ML estimates for materials that may not exist (not first-principles results)

O6 Tl1 V2 [No. 2], (110) surface, from the bulk band edges
functional: ML-r2SCAN+U
VBM depth below vacuum: 7.29 eV